Compound; Space group; Functional; Electron density of states mass [m_e]
Cl10 O1 Os2 Tl4; I4/mmm; ML-r2SCAN+rVV10; 11.0
As2 Cu9 S9 Sb1; P212121; ML-r2SCAN; 0.82
C18H12CrN3O2; P-1; ML-r2SCAN+rVV10; 7.2
Ag2 B3 Na3 O7; Pnma; ML-r2SCAN; 0.72
Bi1 Mn1 S12 Sb3 Sc2; P-1; ML-r2SCAN+rVV10; 1.18
Br2 O3 Rb1 Se1 Y1; P-1; ML-r2SCAN; 9.6
Al1 Co1 F5; P21/c; ML-r2SCAN; 34
C6H7BrN2S; P-1; ML-r2SCAN+rVV10; 5.1